Machine-learning estimates, not calculations

ML-predicted r2SCAN+rVV10 gives Fm-3m LiBr(100) on Fd-3m La2Sn2O7(100) a work of separation of 0.61 J/m².
ML-predicted r2SCAN+rVV10 predicts that Fm-3m MgO(100) covered by Fm-3m Th(100) (remark: this method failed a lab check: work of separation) has a work of separation of 0.7 J/m².
ML-predicted r2SCAN+rVV10 predicts that I4/mmm Pt2Si(100) covered by Pm-3m NbO(100) has a work of separation of 3.67 J/m².
ML-predicted r2SCAN+rVV10 predicts that Fm-3m Ir(110) on Pbcn V2C(010) has a work of separation of 5.79 J/m².
ML-predicted r2SCAN+rVV10 gives P2_1/m In6S7(100) covered by Pm-3m NbIr3(110) (remark: this method failed a lab check: work of separation) a work of separation of 2.88 J/m².
ML-predicted r2SCAN+rVV10 gives I4/mmm Ba2SnO4(001) covered by I-42m Cu2CdGeTe4(001) a work of separation of 0.74 J/m².
ML-predicted r2SCAN+rVV10 predicts that I-42d SiO2(110) covered by Cmcm Ca3VN3(100) has a work of separation of 2.31 J/m².
ML-predicted r2SCAN+rVV10 gives Fm-3m HfO2(110) on P4/nmm CaHBr(001) a work of separation of 0.3 J/m².
ML-predicted r2SCAN+rVV10 gives P2_13 RuSi(110) covered by Pm-3n V3Sn(110) (remark: this method failed a lab check: work of separation) a work of separation of 5.64 J/m².
ML-predicted r2SCAN+rVV10 gives Fm-3m CaO(100) on I4/mmm Ba2PbO4(001) a work of separation of 0.66 J/m².
ML-predicted r2SCAN+rVV10 predicts that P4_2/nmc ZrO2(001) covered by Pm-3m CoAl(110) (remark: this method failed a lab check: work of separation) has a work of separation of 1.35 J/m².
ML-predicted r2SCAN+rVV10 predicts that Fm-3m NaCl(100) covered by Pa-3 ZnSe2(100) has a work of separation of 0.21 J/m².
ML-predicted r2SCAN+rVV10 predicts that Pm-3m PrCd(110) covered by Cmcm YGe3(010) has a work of separation of 2.24 J/m².
ML-predicted r2SCAN+rVV10 gives Fd-3m LuRh2(110) on P-6m2 TaN(10-10) a work of separation of 2.86 J/m².
ML-predicted r2SCAN+rVV10 gives Fm-3m Au(100) covered by Fm-3m Th(111) a work of separation of 3.37 J/m².
ML-predicted r2SCAN+rVV10 predicts that F-43m GaSb(100) covered by Pm-3m VRh3(100) (remark: this method failed a lab check: work of separation) has a work of separation of 3.06 J/m².